V2CaO6 (#160) by ML-r²SCAN+U -> elastic shear modulus 26.7 GPa
Cu3Ca2Ge2Se7 (#143) by ML-r²SCAN -> ΔHf -0.81 eV atom⁻¹